# Approximate values from a learned model

Within ML-DFT-r2SCAN, Ni<sub>9</sub>Mn<sub>3</sub>YLa<sub>6</sub>P<sub>14</sub> (P-3m1, no. 164) is found to have a degree of transport spin polarisation of 13 %. Cu<sub>9</sub>W<sub>3</sub>Y<sub>2</sub>P<sub>7</sub> (Pbam, no. 55) was studied in ML-DFT-r2SCAN, where its degree of transport spin polarisation equals -1 %. Within ML-DFT-r2SCAN, Ir<sub>12</sub>Cr<sub>3</sub>Ta (P4/mmm, no. 123) is found to have a degree of transport spin polarisation of 13 %. Within ML-DFT-r2SCAN, Pt<sub>12</sub>VY<sub>3</sub> (Cmcm, no. 63) is found to have a degree of transport spin polarisation of -9 %.